Estimates for ideal, clean interfaces

Zr2Ni(211) (I4/mcm)/Co(111) (Fm-3m) interface | surrogate r2SCAN+rVV10 | W_sep: 4.23 J m-2
HfGe2(021) (Cmcm)/SrS2(112) (I4/mcm) interface | surrogate r2SCAN+rVV10 (remark: this method failed a lab check: work of separation) | W_sep: 0.97 J m-2